Predictions of a model fitted to DFT for possibly hypothetical materials (not first-principles results).

## CaSbAsO6 in P-31c
ML-r²SCAN results
minimum lattice thermal conductivity: 1.42 W/(m K)

## Rh2ZnSi in P4/mmm
ML-r²SCAN results
bulk over shear modulus: 2.61

## Re(0001) on HfSi2(101) (C49 structure)
ML-r²SCAN+rVV10 results
remark: this method failed a lab check
contact angle: 75 degrees

## CaBiGa3O7 in No. 67, T = 300 K
ML-r²SCAN results
isochoric heat capacity: 2.33 MJ/(m³ K)